Approximate values from a learned model for known or invented materials.

Crystal; Method; Remark; Young's modulus (Y) [GPa]
amorphous Sb40Zn35In22Al3 oxide; ML-r²SCAN+rVV10; a learned potential made the glass; 102
amorphous Ge28Te33Sb3Se36; ML-r²SCAN+rVV10; a learned potential made the glass; 18
a-In–Zn–W–Sn–O (25.4 at.% In, 6.1 at.% Zn, 4.9 at.% W, 1.5 at.% Sn and 62 at.% O); ML-r²SCAN+rVV10; a learned potential made the glass; 97
amorphous Sn42La31In27 oxide; ML-r²SCAN+rVV10; a learned potential made the glass; 102